Learned estimates of DFT results (not first-principles results):

ZrPd in Pm-3m, (110) surface; ML-r²SCAN; work function: 3.7 eV
NbZn₁₀Si₂Ni₂Au₂ in No. 85; ML-r²SCAN; ΔH_f: -0.2 eV atom⁻¹